ML estimates for real and hypothetical materials (not calculations).

At the ML-r2SCAN meta-GGA level, amorphous Si53Ba25Co22 oxide (remark: a learned potential made the glass) shows a static relative permittivity εr of 8.6. At the ML-r2SCAN meta-GGA level, the (10-10) surface of Li2Cd2LaTlF12 (P63) shows an E_surf of 0.59 J m-2. At the ML-RPBE level, the (10-12) surface of Sc2MnZn6 (P-3m1) shows a RPBE adsorption energy of O of -1.78 eV. According to ML-r2SCAN meta-GGA, Au3Pd4 (Immm) has a bulk modulus B of 172 GPa. According to ML-r2SCAN meta-GGA, a (111)-oriented surface of Ir2Hf3La (Fd-3m) has an E_surf of 1.44 J m-2. According to ML-r2SCAN+rVV10 with HSE06 band edges, R-3m RbPrSe2(10-14) on Pnma Sb2Se3(100) (remark: 4f levels left out) has a valence band offset Ev(RbPrSe2) − Ev(Sb2Se3) of 0.17 eV. According to ML-r2SCAN meta-GGA, Ni alloyed with Ti (T = 400 K) has a Gibbs energy of GB segregation of -0.44 eV. At the ML-r2SCAN+rVV10 with HSE06 band edges level, the gallium(010)/calcium stannate (001) interface shows an n-SBH of 0.47 eV.